Estimated by a model fitted to DFT

At the surrogate hybrid DFT (HSE06) level, the N-Te pair (N$_\text{i}$–Te$_\text{Ge}$) in diamond-cubic Ge shows a binding energy of the complex for Te$_\text{Ge}^{••}$ + N$_\text{i}$′ → (Te$_\text{Ge}$-N$_\text{i}$)$^{•}$ (> 0 is attractive) of 1.09 eV.